A fitted model's guesses for real and hypothetical materials (not first-principles results)

ML-r²SCAN+rVV10 run on C2H6BF4N5 (P-1, No. 2) finished: mean electron effective mass = 4.8 m_e
ML-r²SCAN+rVV10 run on Cs2RbPa2Se6 (C2/m, No. 12) finished: mean electron effective mass = 10.8 m_e
ML-r²SCAN+rVV10 run on Ni7H3Cl2NO (P-1, No. 2) finished: mean electron effective mass = 3.3 m_e
ML-r²SCAN+rVV10 run on CsAgPdCl6 (P312, No. 149) finished: mean electron effective mass = 6.4 m_e
ML-r²SCAN run on Mg2WO4(SeO3) (P21) finished: mean electron effective mass = 5.4 m_e
ML-r²SCAN+rVV10 run on As2TeSeI2 (Pm, No. 6) finished: mean electron effective mass = 0.28 m_e
ML-r²SCAN run on KTl3Cr2O8 (P-3m1, No. 164) finished: mean electron effective mass = 2.25 m_e
ML-r²SCAN run on AgBS4O14 (P21/c, No. 14) finished: mean electron effective mass = 0.70 m_e
ML-r²SCAN run on NbO(PO4) (C2/m, No. 12) finished: mean electron effective mass = 1.52 m_e
ML-r²SCAN+rVV10 run on C8H4B2Se6 (P21/c, No. 14) finished: mean electron effective mass = 2.42 m_e
ML-r²SCAN+rVV10 run on BaAg2SiS4 (I-42m) finished: mean electron effective mass = 0.264 m_e
ML-r²SCAN+rVV10 run on SrCd3O4 (Pm-3m, No. 221) finished: mean electron effective mass = 0.182 m_e